crystal	method	interface dipole [eV]
zircon-type hafnium silicate (101) on top of tetragonal gold(I) iodide (001)	ML-r2SCAN+rVV10	0.36
trigonal titanium disulfide (0001) on top of cubic lithium telluride (111)	ML-r2SCAN+rVV10	1.44
cubic cadmium selenide (110) on top of cubic NbRuSb (110)	ML-r2SCAN+rVV10	0.34
hexagonal Pt₂B (0001) on top of tetragonal copper cadmium tin sulfide (001)	ML-r2SCAN+rVV10	0.70
fcc copper (110) on top of silica (001) [P4₁2₁2]	ML-r2SCAN+rVV10	-2.73
cubic TiRu (110) on top of cubic germanium (111)	ML-r2SCAN+rVV10	-0.16
rhombohedral silver indium oxide (011̄2) on top of cubic thallium hexachloroplatinate (100)	ML-r2SCAN+rVV10	0.39
I4/mmm TiAl3(001) on P42/mnm MgF2(101), fit 2	ML-r2SCAN+rVV10	0.58
cubic lanthanum oxide (110) on top of cubic barium fluoride (110)	ML-r2SCAN+rVV10	0.18
P-6m2 WN(10-12) on I-42d SiO2(110)	ML-r2SCAN+rVV10	-2.69
Pnma SrZrO3(010) on Cmc21 Rb2Se3(110)	ML-r2SCAN+rVV10	0.42
Cmcm TiSi2(010) on R-3 La4Ti3O12(01-12)	ML-r2SCAN+rVV10	1.70
β-Mo₂N (001) on top of orthorhombic PdP₂O₆ (010)	ML-r2SCAN+rVV10	-3.99
cubic gallium arsenide (110) on top of hexagonal boron nitride (0001)	ML-r2SCAN+rVV10	0.16
trigonal GST (0001) on top of tetragonal barium titanate (100)	ML-r2SCAN+rVV10	-0.37
Fm-3m MgO(100) on Ibam SiS2(100)	ML-r2SCAN+rVV10	0.26
orthorhombic FeAl₃Si₂ (001) on top of cubic indium phosphide (100), lattice match 2	ML-r2SCAN+rVV10	-0.61
P42/mnm MgH2(101) on R-3 Te4O9(0001)	ML-r2SCAN+rVV10	0.08
tetragonal InGaAs₂ (001) [zincblende (100)] on top of cubic ScNiBi (110)	ML-r2SCAN+rVV10	0.28
rock-salt lithium fluoride (100) on top of orthorhombic ScAlN₂ (010) [wurtzite (10-10)]	ML-r2SCAN+rVV10	-0.57
trigonal magnesium bromide (0001) on top of trigonal germanium dioxide (011̄1), lattice match 4	ML-r2SCAN+rVV10	-0.33
tetragonal Nb₅Te₄ (110) on top of orthorhombic ruthenium diarsenide (101)	ML-r2SCAN+rVV10	-0.95
tetragonal InGaP₂ (001) [zincblende (100)] on top of monoclinic InGa₃N₄ (010) [wurtzite (11-20)]	ML-r2SCAN+rVV10	-0.09
rhombohedral NaTlO₂ (101̄4) on top of rhombohedral Bi₂GeTe₄ (0001)	ML-r2SCAN+rVV10	-0.09